Estimates, from a fitted model

Columns: ML-estimated volume per atom [Å^3]; ML-estimated Young's modulus [gigapascals]; ML-estimated bulk modulus [GPa]; ML-estimated Debye temperature θ_D [kelvin]
WH5C3NBr5: 18.2 16 11.2 160
GdNi3C: 12.7 160 148 310
SrCeBr4: 32 31 27.8 170
Ba2Cu2HfS5: 22 80 59 270
Gd4Ti(SO)4: 17.8 120 97 330
K0.34Tl0.66V4O10: 13.6 76 65 360
AlB2Ru3: 11.1 340 274 530
beryllium diphosphide (BeP2): 16.0 160 85 680